Surrogate-model predictions

Crystal & Space group & Case & Method & Remark & Result \\
\hline
monoclinic HfO2 & P21/c & La-on-Hf substitution and the Be_Hf substitutional defect side by side & surrogate HSE06 & shallow levels aren't counted & transition level above valence band (+1/0) 0.49 eV \\
4H-SiC & - & Au at a site normally held by C next to La at a site normally held by Si & ML-HSE06 & shallow levels aren't counted & E(+2/+1) − E_VBM 0.45 eV \\
wurtzite GaN & - & Al_Ga-Nb_Ga pair & ML-HSE06 & shallow levels aren't counted & transition level above valence band (+2/+1) 2.08 eV \\
θ-Al2O3 & - & one C atom in an interstitial position in the first coordination shell of substitutional P on the Al site & surrogate HSE06 & shallow levels aren't counted & transition level above valence band (+3/+2) 1.48 eV \\